Surrogate-model predictions

With estimated r²SCAN+rVV10, we obtain for the Sc(0001)–ZrN(110) interface (remark: this method has passed no lab check, and failed one on pairs that react) a W<sub>sep</sub> of 3.71 J m-2.
With estimated r²SCAN+rVV10, we obtain for Pnma SnS(100) on F-43m AlP(111)A a W<sub>sep</sub> of 0.65 J m-2.
With estimated r²SCAN+rVV10, we obtain for R-3m NaLuS2(10-14) on Fm-3m NaCl(100) a W<sub>sep</sub> of 0.77 J m-2.
Calculations on orthorhombic Ir<sub>2</sub>Si(010)/rhombohedral B<sub>13</sub>C<sub>2</sub>(01-12) with estimated r²SCAN+rVV10 yield a W<sub>sep</sub> of 3.87 J m-2.